Estimated by a model fitted to DFT

According to ML-estimated r²SCAN+rVV10, a cubic TmAu (110)/hexagonal HfB₂ (10-11) junction has an interface separation energy of 2.83 J m⁻².